Machine-learning estimates, not calculations

{"compound": "Fm-3m Al(111) on Fm-3m Cu(100)", "method": "surrogate r²SCAN+rVV10", "work of separation per unit area [J/m^2]": 3.19}
{"compound": "hexagonal Al₅C₃N(0001)/paraelectric BaAl₂O₄(0001) interface", "method": "surrogate r²SCAN+rVV10", "work of separation per unit area [J/m^2]": 1.58}
{"compound": "hexagonal NiSb(0001)/fluorite-type NiSi₂(111) interface", "method": "surrogate r²SCAN+rVV10", "work of separation per unit area [J/m^2]": 3.84}
{"compound": "fcc Au(100)/cubic AlAs(110) interface", "method": "surrogate r²SCAN+rVV10", "remark": "this method failed a lab check: work of separation", "work of separation per unit area [J/m^2]": 1.53}
{"compound": "tetragonal ZrS(001)/hexagonal Pm(0001) interface", "method": "surrogate r²SCAN+rVV10", "work of separation per unit area [J/m^2]": 1.68}
{"compound": "C15 ZrW₂(110)/cubic HfB₁₂(110) interface", "method": "surrogate r²SCAN+rVV10", "work of separation per unit area [J/m^2]": 6.89}
{"compound": "hexagonal AuSn(0001)/rutile IrO₂(110) interface", "method": "surrogate r²SCAN+rVV10", "work of separation per unit area [J/m^2]": 1.88}
{"compound": "hexagonal Be(0001)/tetragonal TiAl₃(001) interface", "method": "surrogate r²SCAN+rVV10", "work of separation per unit area [J/m^2]": 3.48}
{"compound": "P4/mcc NbTe4(100) on I4/mmm In(001)", "method": "surrogate r²SCAN+rVV10", "work of separation per unit area [J/m^2]": 0.69}
{"compound": "rhombohedral Sb(0001)/cubic YMg(110) interface", "method": "surrogate r²SCAN+rVV10", "work of separation per unit area [J/m^2]": 1.39}
{"compound": "AlB2-type YSi₂(101̄0)/tetragonal Si₃Ge(110) [diamond structure (100)] interface", "method": "surrogate r²SCAN+rVV10", "remark": "this method failed a lab check: work of separation", "work of separation per unit area [J/m^2]": 2.44}
{"compound": "tetragonal WO₃(001)/tetragonal ZnGa₂Te₄(100) interface", "method": "surrogate r²SCAN+rVV10", "work of separation per unit area [J/m^2]": 0.24}